Estimates, from a fitted model

For each compound: ML-estimated static dielectric constant; ML-estimated incompressibility [GPa]; ML-estimated Debye temperature Θ_D [kelvin]
Li7SiB13O25: 5.8 53 656
Fe2.88B0.1O4: 23 191 533
GaAs0.99N0.01: 13 74 343
HNiBrO: 6.6 36.1 255
PbTi0.44Hf0.56O3: 330 103 293
Ca2ZnSbN: 18 62 329
Ba3MgTa4Cr2O17: 21 134 426
Pbam La2Al4O9: 13 149 576
SrCuAs2S7: 11 30.8 245
Mg2As0.25P1.75O7: 7.1 115 668
I3Sc: 7.4 13.9 134
Co3Bi2O6: 19 92 303
BaGe2H6S8: 7.5 18.5 226
P21/c Mg2Bi2Se5: 46 45.7 210
NaSn4P3: 20 41.9 248
C2/c ZnCo0.92Al0.1472Y0.0128Si1.92O6: 8 136 590
CoC3O3: 4.3 25.7 319
ErNbTeO6: 20 97 353
Li3.12As0.03P0.97O4: 5.9 68 656
Eu2MnRu3O10: 21 198 429
MgSb2: 20 34.5 208
Na11Re3W2O22: 9 51 328
CaZn3Mn4O12: 27 218 607
HoTiNbO6: 26 158 481